Learned estimates of DFT results for materials that may not exist

[ML-r²SCAN] Mn6RuSn [P4/m]: bulk modulus B = 95 GPa
[ML-r²SCAN+U] Ca3O4 [I41/a, No. 88]: bulk modulus B = 101 GPa
[ML-r²SCAN+rVV10] CaLa4Ru [P1, No. 1]: bulk modulus B = 26 GPa
[ML-r²SCAN] EuGaPt [Pnma, No. 62]: bulk modulus B = 89 GPa
[ML-r²SCAN] FeO9Sr3Ti2 [P-3m1, No. 164]: bulk modulus B = 178 GPa
[ML-r²SCAN+rVV10] Sc6P2N [P21/c]: bulk modulus B = 101 GPa
[ML-r²SCAN+U] IrMg2O10V2W [P-1, No. 2]: bulk modulus B = 166 GPa
[ML-r²SCAN+rVV10] AlNbSb [P4/nmm, No. 129]: bulk modulus B = 128 GPa